Machine-learning estimates, not calculations

1. alpha-quartz SiO2 [P3221], single F interstitial in the first coordination shell of S substituting for O: estimated HSE06 binding energy (positive if they attract) (Fermi level at the valence band's top) 2.83 eV